According to ML-r2SCAN+rVV10, glassy C69Mg18N13 (ρ = 2.683 g/cm³) (remark: a learned potential made the glass) has an average distance between bonded atoms of 1.657 Å.

At the ML-r2SCAN+rVV10 level, glassy Si0.9Ca0.1O1.48N0.28 (remark: a learned potential made the glass) shows an average distance between bonded atoms of 1.757 Å.

According to ML-r2SCAN+rVV10, glassy GeO2/In2O3/La2O3-doped TiO2 (12.8 mol% GeO2, 3.7 mol% In2O3 and 2.7 mol% La2O3) (remark: a learned potential made the glass) has an average distance between bonded atoms of 1.990 Å.

According to ML-r2SCAN+rVV10, amorphous Si65Mg21B14 oxynitride with 43% N (remark: a learned potential made the glass) has an average distance between bonded atoms of 1.753 Å.

According to ML-DFT (r2SCAN), amorphous Ta81B12Ni7 (remark: a learned potential made the glass) has an average distance between bonded atoms of 2.871 Å.

According to ML-r2SCAN+rVV10, glassy Si0.94Ca0.06O0.55N0.93 (remark: a learned potential made the glass) has an average distance between bonded atoms of 1.779 Å.

According to ML-r2SCAN+rVV10, glassy N28Si72 (ρ = 2.327 g/cm³) (remark: a learned potential made the glass) has an average distance between bonded atoms of 2.104 Å.

At the ML-r2SCAN+rVV10 level, glassy C73Ta27 (ρ = 3.013 g/cm³) (remark: a learned potential made the glass) shows an average distance between bonded atoms of 1.768 Å.